Ca₇Te₃MoO₁₉ [Pnma, orthorhombic], absolute temperature 300 K by ML-r2SCAN -> κ_L along c 1.83 W/m·K
Mg₃Ag₂Cu [Fd-3m, cubic] by ML-r2SCAN -> reflectance at 450 nm 79.5 %
In₀.₅₆₂₅Ga₀.₄₃₇₅As₀.₈₇₅P₀.₁₂₅/AlAs₁₋ₓPₓ (x = 0.125) heterojunction, coherently strained to (001)-oriented GaAs by ML-HSE06 + spin-orbit coupling -> estimated band gap E_g of In₀.₅₆₂₅Ga₀.₄₃₇₅As₀.₈₇₅P₀.₁₂₅ 0.82 eV
Rh₂AgZn₃ [P4/mmm, tetragonal] by ML-r2SCAN -> ratio of bulk to shear moduli (K/G) 2.45